Estimated by a model fitted to DFT

estimated r²SCAN+rVV10 gives V2C(010) deposited on Mg(0001) a separation work of 2.6 J m-2. estimated r²SCAN+rVV10 predicts that Im-3m Na(110) on C2/c Cu6Sn5(100) has a separation work of 1.2 J m-2. estimated r²SCAN+rVV10 gives PtTe(0001) deposited on Ti2GaC(0001) a separation work of 2.8 J m-2. estimated r²SCAN+rVV10 gives TaP(001) deposited on PtAs2(110) (remark: this method failed a lab check: work of separation) a separation work of 3.7 J m-2. estimated r²SCAN+rVV10 gives NiS(10-11) deposited on NiSi(111) a separation work of 1.9 J m-2. estimated r²SCAN+rVV10 predicts that ZnO(11-20) deposited on ZnAl2Se4(100) has a separation work of 0.5 J m-2. estimated r²SCAN+rVV10 gives a Zn(0001) coating on VN(110) (rock salt type) (remark: this method has passed no lab check, and failed one on pairs that react) an ideal work of separation (W_sep) of 2.1 J m-2. estimated r²SCAN+rVV10 gives Fe4N(100) deposited on BaSiN2(010) (remark: this method failed a lab check: work of separation) a separation work of 0.5 J m-2.